ML-r²SCAN+rVV10 with HSE06 band edges gives cubic GeTe(100) on top of rhombohedral Al2O3(0001) a valence offset (film less substrate) of 3.39 eV.
ML-r²SCAN+rVV10 gives amorphous Co48Mg45Sc7 oxide (remark: a learned potential made the glass) a Young's modulus of 114 GPa.
ML-HSE06 predicts that the (1 3 1) surface of Cu2CdVTe2S2 in C2, No. 5 (from the bulk band edges) has an ionization potential of 5.62 eV.
ML-r²SCAN predicts that a Rh3Ca gate electrode on a-HfO2 (remark: a learned potential made the glass; this method failed a lab check) has an effective work function of 3.75 eV.
ML-r²SCAN on a learned potential's paths predicts that C vacancy diffusion in Ba5Hg2C (barium mercury carbide) in I4/mmm, No. 139 (path: the easiest) has a migration barrier of 1.64 eV.
ML-r²SCAN+U and HSE06 predicts that La4Al3In8CoO24 in P-1, No. 2 has a static permittivity of 18.4.
ML-HSE06 predicts that amorphous Si80Ti12Al8 oxide (remark: a learned potential made the glass) has an estimated gap with tail states of 4.88 eV.
ML-r²SCAN+rVV10 predicts that the (0 0 1) surface of UO2Cl2·H2O in P21/m, No. 11 has a surface energy of 0.20 J/m².
ML-r²SCAN+rVV10 gives tetragonal RuIn3(001) on a MgCu2-type YPt2(111) substrate (remark: this method failed a lab check) a work of separation of 2.99 J/m².
ML-HSE06 gives the (0 0 1) surface of CaSiO3 in P-1, No. 2 (from the bulk band edges) an ionization potential of 7.29 eV.
ML-r²SCAN gives La0.71Sc0.16Si0.13O1.565 glass (remark: a learned potential made the glass) an estimated gap with tail states of 4.01 eV.
ML-r²SCAN gives Sc2Co4GeRe in P4/mmm a shear modulus of 86 GPa.